# ML estimates (not first-principles results)

amorphous Ge–Te–Se (51 at.% Ge, 24 at.% Te and 25 at.% Se) by ML-r2SCAN meta-GGA (remark: a learned potential made the glass) -> low-frequency dielectric constant 26.3
amorphous SnGeGaOx (Sn:Ge:Ga = 53:36:11) by ML-r2SCAN meta-GGA (remark: a learned potential made the glass) -> low-frequency dielectric constant 12.0
amorphous TiHfWOx (Ti:Hf:W = 56:29:15) by ML-r2SCAN meta-GGA (remark: a learned potential made the glass) -> low-frequency dielectric constant 22.2
amorphous As53Ga18Mg16Ge13 oxide by ML-r2SCAN meta-GGA (remark: a learned potential made the glass) -> low-frequency dielectric constant 8.7
amorphous SnInSiAlOx (Sn:In:Si:Al = 63:18:10:9) by ML-r2SCAN meta-GGA (remark: a learned potential made the glass) -> low-frequency dielectric constant 13.4
amorphous ZrHfMgTaOx (Zr:Hf:Mg:Ta = 71:11:11:7) by ML-r2SCAN meta-GGA (remark: a learned potential made the glass) -> low-frequency dielectric constant 22.4
amorphous Sb88Ti12 oxynitride with 43% N by ML-r2SCAN meta-GGA (remark: a learned potential made the glass) -> low-frequency dielectric constant 26.5
amorphous Ta55Al45 oxynitride with 22% N by ML-r2SCAN meta-GGA (remark: a learned potential made the glass) -> low-frequency dielectric constant 15.6
amorphous SiZnGeGaOx (Si:Zn:Ge:Ga = 48:39:7:6) by ML-r2SCAN meta-GGA (remark: a learned potential made the glass) -> low-frequency dielectric constant 7.14
amorphous Ge–Se–S (21 at.% Ge, 25 at.% Se and 54 at.% S) by ML-r2SCAN meta-GGA (remark: a learned potential made the glass) -> low-frequency dielectric constant 5.91
amorphous HfSiBOx (Hf:Si:B = 63:32:5) by ML-r2SCAN meta-GGA (remark: a learned potential made the glass) -> low-frequency dielectric constant 11.8
amorphous HfYAlOx (Hf:Y:Al = 71:23:6) by ML-r2SCAN meta-GGA (remark: a learned potential made the glass) -> low-frequency dielectric constant 18.7
amorphous Zn47Sn28Al25 oxide by ML-r2SCAN meta-GGA (remark: a learned potential made the glass) -> low-frequency dielectric constant 12.7
amorphous NbTiOx (Nb:Ti = 62:38) by ML-r2SCAN meta-GGA (remark: a learned potential made the glass) -> low-frequency dielectric constant 27.1
amorphous ZnAlInOx (Zn:Al:In = 72:15:13) by ML-r2SCAN meta-GGA (remark: a learned potential made the glass) -> low-frequency dielectric constant 12.2
amorphous InBiSnOx (In:Bi:Sn = 58:26:16) by ML-r2SCAN meta-GGA (remark: a learned potential made the glass) -> low-frequency dielectric constant 19.0
amorphous Si-Al-B-O-N (cation ratio Si:Al:B = 42:38:20, N/(N+O) = 0.26) by ML-r2SCAN meta-GGA (remark: a learned potential made the glass) -> low-frequency dielectric constant 6.32
amorphous Zr56Mo32Si12 oxide by ML-r2SCAN meta-GGA (remark: a learned potential made the glass) -> low-frequency dielectric constant 16.3
amorphous BTaMgHfOx (B:Ta:Mg:Hf = 63:17:16:4) by ML-r2SCAN meta-GGA (remark: a learned potential made the glass) -> low-frequency dielectric constant 7.39
amorphous SiAlZrNaOx (Si:Al:Zr:Na = 41:26:18:15) by ML-r2SCAN meta-GGA (remark: a learned potential made the glass) -> low-frequency dielectric constant 7.6
amorphous Y73Si21B6 oxynitride with 22% N by ML-r2SCAN meta-GGA (remark: a learned potential made the glass) -> low-frequency dielectric constant 16.5
amorphous Zr-Al-O-N (cation ratio Zr:Al = 88:12, N/(N+O) = 0.22) by ML-r2SCAN meta-GGA (remark: a learned potential made the glass) -> low-frequency dielectric constant 25.0
amorphous HfPAlOx (Hf:P:Al = 35:33:32) by ML-r2SCAN meta-GGA (remark: a learned potential made the glass) -> low-frequency dielectric constant 8.7
amorphous B-Zr-Sc-O-N (cation ratio B:Zr:Sc = 58:24:18, N/(N+O) = 0.13) by ML-r2SCAN meta-GGA (remark: a learned potential made the glass) -> low-frequency dielectric constant 11.2
amorphous ZrTaHfOx (Zr:Ta:Hf = 46:45:9) by ML-r2SCAN meta-GGA (remark: a learned potential made the glass) -> low-frequency dielectric constant 21.0
amorphous TaNbBiOx (Ta:Nb:Bi = 43:44:13) by ML-r2SCAN meta-GGA (remark: a learned potential made the glass) -> low-frequency dielectric constant 22.1
amorphous GeSnSiWOx (Ge:Sn:Si:W = 38:28:21:13) by ML-r2SCAN meta-GGA (remark: a learned potential made the glass) -> low-frequency dielectric constant 7.7
amorphous AlBSiOx (Al:B:Si = 47:38:15) by ML-r2SCAN meta-GGA (remark: a learned potential made the glass) -> low-frequency dielectric constant 5.55
amorphous B-Y-Al-Si-O-N (cation ratio B:Y:Al:Si = 39:22:21:18, N/(N+O) = 0.05) by ML-r2SCAN meta-GGA (remark: a learned potential made the glass) -> low-frequency dielectric constant 8.0
amorphous Ca–Sb (29 at.% Ca and 71 at.% Sb) by ML-r2SCAN meta-GGA (remark: a learned potential made the glass) -> low-frequency dielectric constant 26.8
amorphous Si72Nb21Rh7 oxide by ML-r2SCAN meta-GGA (remark: a learned potential made the glass) -> low-frequency dielectric constant 5.85
amorphous Ta65Ti35 oxide by ML-r2SCAN meta-GGA (remark: a learned potential made the glass) -> low-frequency dielectric constant 22.1